Zr4MnSnO12 (Pm) was studied in ML-DD-r2SCANH with spin-orbit coupling, where its excess of the least direct gap over the band gap by DD-r2SCANH equals 0.039 eV.
Zn4SeS3 (P-43m) was studied in ML-DD-r2SCANH with spin-orbit coupling, where its excess of the least direct gap over the band gap by DD-r2SCANH equals 0.000 eV.
trigonal InGaAl₂Br₈ (P3̄m1, #164) was studied in ML-DD-r2SCANH with spin-orbit coupling, where its excess of the least direct gap over the band gap by DD-r2SCANH equals 0.071 eV.
Within ML-DD-r2SCANH with spin-orbit coupling, Hf9Ti2Sn5O32 (P2) is found to have an excess of the least direct gap over the band gap by DD-r2SCANH of 0.028 eV.
trigonal HgMg₃Se₄ (P3m1, #156) was studied in ML-DD-r2SCANH with spin-orbit coupling, where its excess of the least direct gap over the band gap by DD-r2SCANH equals 0.000 eV.
Within ML-DD-r2SCANH with spin-orbit coupling, monoclinic Ag₂ZnHfSeS₃ (Cm, #8) is found to have an excess of the least direct gap over the band gap by DD-r2SCANH of 0.134 eV.
Within ML-DD-r2SCANH with spin-orbit coupling, Cs2Zn2O3 (P21/m) is found to have an excess of the least direct gap over the band gap by DD-r2SCANH of 0.008 eV.
Within ML-DD-r2SCANH with spin-orbit coupling, tetragonal Ag₂BeSnS₄ (I4̄2m, #121) is found to have an excess of the least direct gap over the band gap by DD-r2SCANH of 0.007 eV.
Within ML-DD-r2SCANH, orthorhombic CaTi₂O₅ (Cmcm, #63) is found to have an excess of the least direct gap over the band gap by DD-r2SCANH of 0.092 eV.
monoclinic CsNaCl₂ (C2/c, #15) was studied in ML-DD-r2SCANH with spin-orbit coupling, where its excess of the least direct gap over the band gap by DD-r2SCANH equals 0.005 eV.
Within ML-DD-r2SCANH with spin-orbit coupling, triclinic UVO₃(SbO₄)(SeO₄) (P1̄, #2) is found to have an excess of the least direct gap over the band gap by DD-r2SCANH of 0.012 eV.
triclinic LiCu₃AlSbO₆ (P1̄, #2) was studied in ML-DD-r2SCANH with spin-orbit coupling, where its excess of the least direct gap over the band gap by DD-r2SCANH equals 0.299 eV.